Surrogate-model predictions

the BaO-terminated BaSnO₃ (001)/Na (110) interface was studied in surrogate r2SCAN+rVV10 (remark: this method failed a lab check: a work of adhesion's change between two substrates), where its separation work equals 0.53 J m⁻².
Within surrogate r2SCAN+rVV10, a rhombohedral Ni₃C (011̄2)/monoclinic Pt₅Se₄ (001) junction is found to have an ideal work of separation (W_sep) of 2.64 J m⁻².
a cubic YP (100)/tetragonal Ba₂ZnN₂ (110) junction was studied in surrogate r2SCAN+rVV10 (remark: this method failed a lab check: work of separation), where its ideal work of separation (W_sep) equals 0.97 J m⁻².
Within surrogate r2SCAN+rVV10, a tetragonal MoSi₂ (001)/cubic LaMg₂ (100) junction is found to have an ideal work of separation (W_sep) of 2.91 J m⁻².
Within surrogate r2SCAN+rVV10, an orthorhombic CdP₂ (100)/monoclinic Lu₂WO₆ (101) junction is found to have an ideal work of separation (W_sep) of 0.82 J m⁻².
Within surrogate r2SCAN+rVV10, P-3m1 Co2AlSi2(11-20) on I-42d AgInS2(110) (remark: this method failed a lab check: work of separation) is found to have an ideal work of separation (W_sep) of 1.38 J m⁻².
Within surrogate r2SCAN+rVV10, a cubic YPt₃ (100)/cubic TmMg (110) junction is found to have an ideal work of separation (W_sep) of 4.4 J m⁻².
a cubic Ir₃Ge₇ (100)/cubic CaSe (100) junction was studied in surrogate r2SCAN+rVV10 (remark: this method failed a lab check: work of separation), where its ideal work of separation (W_sep) equals 0.99 J m⁻².
Within surrogate r2SCAN+rVV10, a cubic PdCu₃ (111)/hexagonal Mg (101̄0) junction is found to have an ideal work of separation (W_sep) of 2.57 J m⁻².
Fm-3m PbSe(111) on P63/mmc SrCuAs(0001) was studied in surrogate r2SCAN+rVV10, where its ideal work of separation (W_sep) equals 1.9 J m⁻².
Within surrogate r2SCAN+rVV10, a tetragonal Zr₃Si (110)/monoclinic Pd₅B₂ (100) junction is found to have an ideal work of separation (W_sep) of 4.16 J m⁻².
a CrSi2-type TaGe₂ (0001)/cubic YZn (111) junction was studied in surrogate r2SCAN+rVV10, where its ideal work of separation (W_sep) equals 2.83 J m⁻².
Within surrogate r2SCAN+rVV10, Fd-3m NdMg2(111) on Pm-3m CoGa(111) is found to have an ideal work of separation (W_sep) of 3.38 J m⁻².
a tetragonal Zr₅Te₄ (110)/cubic ZnSe (110) junction was studied in surrogate r2SCAN+rVV10 (remark: this method failed a lab check: work of separation), where its ideal work of separation (W_sep) equals 0.54 J m⁻².
Within surrogate r2SCAN+rVV10, a cubic Laves phase YRh₂ (110)/rhombohedral Bi₄Se₃ (0001) junction is found to have an ideal work of separation (W_sep) of 1.99 J m⁻².
Within surrogate r2SCAN+rVV10, Aea2 Si2CN4(100) on Fm-3m RbBr(100) is found to have an ideal work of separation (W_sep) of 0.46 J m⁻².